These calculated values have been blurred a little, so none is exact

{"formula": "monoclinic HfO2", "sg": "P21/c", "case": "N on O's site next to interstitial Li", "xc": "approximate HSE06 hybrid DFT", "(+3/+2) level relative to the valence band maximum [eV]": 1.22}